Surrogate-model predictions

Task: estimate the surrogate r2SCAN+rVV10 result for P63/mmc Tc(10-10) on R-3m RbLuSe2(0001) (remark: this method failed a lab check: work of separation).
Answer: ideal work of separation (W_sep) 0.4 J/m^2

Q: What does surrogate r2SCAN+rVV10 give for a FeB-type TiB(210)/hexagonal GdInO₃(101̄0) stack (remark: this method failed a lab check: work of separation)?
A: The ideal work of separation (W_sep) is 2.4 J/m^2.